{"formula": "LaSc3Al8", "sg": "P3m1", "xc": "ML-r2SCAN meta-GGA", "average interband contribution to Im(ε) in the 800–2500 nm range": 41.5}
{"formula": "Ti8Cu4SiRh24", "sg": "Pmmn", "xc": "ML-r2SCAN meta-GGA", "average interband contribution to Im(ε) in the 800–2500 nm range": 52.9}
{"formula": "Ca5VCu8Pd6", "sg": "C2/m", "xc": "ML-r2SCAN meta-GGA", "average interband contribution to Im(ε) in the 800–2500 nm range": 40.0}
{"formula": "La3Y6GaSn2Pt15", "sg": "Imma", "xc": "ML-r2SCAN meta-GGA", "average interband contribution to Im(ε) in the 800–2500 nm range": 38.4}